Cd(SiO)2(SO4)2 [P21/c]; ML-HSE06 hybrid DFT; electronic dielectric constant 2.49
amorphous SiO2/HfO2 with an oxide layer of 75% Po and 25% Ta; ML-r2SCAN meta-GGA (remark: a learned potential made the glass; this method failed a lab check; the HfO2 is largely crystalline); ΔVt -0.865 V